Estimates, from a fitted model

Columns: ML-estimated bandgap [eV]; ML-estimated melting point T_m [kelvin]
Li<sub>4</sub>H<sub>5</sub>Pt: 2.37, 879
Al2P: 1.24, 1325
Ba0.96Sn0.04Nb2O6: 3.45, 1829
Sc2Mn3CuSe7: 1.28, 1405
Na<sub>0.94</sub>Li<sub>0.06</sub>I: 5.67, 862
ZnSe<sub>0.9</sub>S<sub>0.1</sub> (No. 216): 2.65, 1689
Li<sub>2</sub>ZrWS<sub>6</sub>: 1.68, 1177
GdBi<sub>2</sub>O<sub>4</sub>F: 2.67, 1493
Cs<sub>2</sub>Se: 3.26, 919
C2/m Nd0.33Ga1.67O3: 4.65, 1913
Mg2Al2S2Se3: 3.41, 1407
EuLi2SnSe4: 1.99, 1169
Ce<sub>3</sub>MgCdCu<sub>2</sub>O<sub>5</sub>: 1.22, 1798
BaY<sub>2</sub>O<sub>6</sub>: 4.42, 1917
MnCr1.94Rb0.06S4: 1.52, 1737
SrLiSeF: 4.31, 1445